{"formula": "GaN–amorphous Ge₀.₇Nd₀.₃O₁.₈₅ interface", "xc": "ML-r2SCAN with hybrid band edges", "remark": "a learned potential made the glass; this method failed a lab check; 4f levels left out", "electron barrier [eV]": 1.27}
{"formula": "GaN–amorphous Y₀.₈Sc₀.₂O₁.₂₉N₀.₁₄ interface", "xc": "ML-r2SCAN with hybrid band edges", "remark": "a learned potential made the glass; this method failed a lab check", "electron barrier [eV]": 1.34}
{"formula": "Ge–amorphous Sc₀.₈Zn₀.₂O₁.₄ interface", "xc": "ML-r2SCAN with hybrid band edges", "remark": "a learned potential made the glass; this method failed a lab check", "electron barrier [eV]": 2.45}
{"formula": "amorphous Ta0.9Hf0.1O2.45 on GaN", "xc": "ML-r2SCAN with hybrid band edges", "remark": "a learned potential made the glass; this method failed a lab check", "electron barrier [eV]": 1.30}
{"formula": "SiGe–amorphous Y₀.₆La₀.₄O₁.₅ interface", "xc": "ML-r2SCAN with hybrid band edges", "remark": "a learned potential made the glass; this method failed a lab check", "electron barrier [eV]": 2.07}
{"formula": "4H-SiC–amorphous LuYO₃ interface", "xc": "ML-r2SCAN with hybrid band edges", "remark": "a learned potential made the glass; this method failed a lab check", "electron barrier [eV]": -0.08}
{"formula": "SiGe–amorphous La₂O₃ interface", "xc": "ML-r2SCAN with hybrid band edges", "remark": "a learned potential made the glass; this method failed a lab check", "electron barrier [eV]": 2.15}
{"formula": "4H-SiC–amorphous Ge₀.₂Hf₀.₈O₂ interface", "xc": "ML-r2SCAN with hybrid band edges", "remark": "a learned potential made the glass; this method failed a lab check", "electron barrier [eV]": 0.89}
{"formula": "amorphous Ge0.7Zr0.3O2 on Ge", "xc": "ML-r2SCAN with hybrid band edges", "remark": "a learned potential made the glass; this method failed a lab check", "electron barrier [eV]": 1.84}
{"formula": "1L WSe₂–amorphous Si₀.₃Hf₀.₇O₂ interface", "xc": "ML-r2SCAN with hybrid band edges", "remark": "a learned potential made the glass; this method failed a lab check", "electron barrier [eV]": 1.59}
{"formula": "Ge–amorphous Zn₀.₇Zr₀.₃O₁.₃ interface", "xc": "ML-r2SCAN with hybrid band edges", "remark": "a learned potential made the glass; this method failed a lab check", "electron barrier [eV]": 1.14}
{"formula": "amorphous Ti0.9Nb0.1O1.25N0.53 on Si", "xc": "ML-r2SCAN with hybrid band edges", "remark": "a learned potential made the glass; this method failed a lab check", "electron barrier [eV]": -0.17}
{"formula": "1L MoS₂–amorphous BLaO₃ interface", "xc": "ML-r2SCAN with hybrid band edges", "remark": "a learned potential made the glass; this method failed a lab check", "electron barrier [eV]": 3.71}
{"formula": "4H-SiC–amorphous Nb₀.₈Ba₀.₂O₁.₈₉N₀.₂₁ interface", "xc": "ML-r2SCAN with hybrid band edges", "remark": "a learned potential made the glass; this method failed a lab check", "electron barrier [eV]": -0.37}
{"formula": "amorphous Y0.6Mg0.4O0.79N0.34 on monolayer WS2", "xc": "ML-r2SCAN with hybrid band edges", "remark": "a learned potential made the glass; this method failed a lab check", "electron barrier [eV]": 2.29}
{"formula": "amorphous Lu0.7B0.3O1.09N0.27 on 4H-SiC", "xc": "ML-r2SCAN with hybrid band edges", "remark": "a learned potential made the glass; this method failed a lab check", "electron barrier [eV]": 0.55}
{"formula": "amorphous Be0.6Zr0.4O1.4 on GaP", "xc": "ML-r2SCAN with hybrid band edges", "remark": "a learned potential made the glass; this method failed a lab check", "electron barrier [eV]": 1.59}
{"formula": "GaN–amorphous P₀.₇Mg₀.₃O₂.₀₅ interface", "xc": "ML-r2SCAN with hybrid band edges", "remark": "a learned potential made the glass; this method failed a lab check", "electron barrier [eV]": 4.45}
{"formula": "GaAs–amorphous Si₀.₆Sc₀.₄O₁.₈ interface", "xc": "ML-r2SCAN with hybrid band edges", "remark": "a learned potential made the glass; this method failed a lab check", "electron barrier [eV]": 3.06}
{"formula": "Ge–amorphous Ba₂Ta₂O₇ interface", "xc": "ML-r2SCAN with hybrid band edges", "remark": "a learned potential made the glass; this method failed a lab check", "electron barrier [eV]": 2.57}
{"formula": "GaAs–amorphous Sc₀.₈La₀.₂O₁.₅ interface", "xc": "ML-r2SCAN with hybrid band edges", "remark": "a learned potential made the glass; this method failed a lab check", "electron barrier [eV]": 2.00}
{"formula": "SiGe–amorphous Al₂Ge₂O₇ interface", "xc": "ML-r2SCAN with hybrid band edges, after melting in r2SCAN", "remark": "this method failed a lab check", "electron barrier [eV]": 1.17}
{"formula": "amorphous Hf2Pr2O7 on monolayer MoSe2", "xc": "ML-r2SCAN with hybrid band edges", "remark": "a learned potential made the glass; this method failed a lab check; 4f levels left out", "electron barrier [eV]": 2.94}
{"formula": "4H-SiC–amorphous AlHoO₃ interface", "xc": "ML-r2SCAN with hybrid band edges", "remark": "a learned potential made the glass; this method failed a lab check; 4f levels left out", "electron barrier [eV]": 0.66}
{"formula": "AlGaAs₂–amorphous Si₀.₇Sr₀.₃O₁.₇ interface", "xc": "ML-r2SCAN with hybrid band edges", "remark": "a learned potential made the glass; this method failed a lab check", "electron barrier [eV]": 2.02}
{"formula": "amorphous Ti0.5Y0.5O1.07N0.46 on Si3Ge", "xc": "ML-r2SCAN with hybrid band edges", "remark": "a learned potential made the glass; this method failed a lab check", "electron barrier [eV]": 0.85}
{"formula": "4H-SiC–amorphous Y₀.₆Al₀.₄O₁.₀₉N₀.₂₇ interface", "xc": "ML-r2SCAN with hybrid band edges", "remark": "a learned potential made the glass; this method failed a lab check", "electron barrier [eV]": 0.32}
{"formula": "Ge–amorphous BN₀.₇₈O₀.₃₃ interface", "xc": "ML-r2SCAN with hybrid band edges", "remark": "a learned potential made the glass; this method failed a lab check", "electron barrier [eV]": 3.71}
{"formula": "GaN–amorphous Ti₂Ta₂O₉ interface", "xc": "ML-r2SCAN with hybrid band edges", "remark": "a learned potential made the glass; this method failed a lab check", "electron barrier [eV]": 0.92}
{"formula": "1L MoS₂–amorphous Hf₀.₈Al₀.₂O₁.₉ interface", "xc": "ML-r2SCAN with hybrid band edges", "remark": "a learned potential made the glass; this method failed a lab check", "electron barrier [eV]": 2.36}
{"formula": "InAlAs₂–amorphous Si₀.₉B₀.₁O₁.₉₅ interface", "xc": "ML-r2SCAN with hybrid band edges", "remark": "a learned potential made the glass; this method failed a lab check", "electron barrier [eV]": 3.52}
{"formula": "1L MoSe₂–amorphous Sc₀.₉Si₀.₁O₁.₅₅ interface", "xc": "ML-r2SCAN with hybrid band edges", "remark": "a learned potential made the glass; this method failed a lab check", "electron barrier [eV]": 2.38}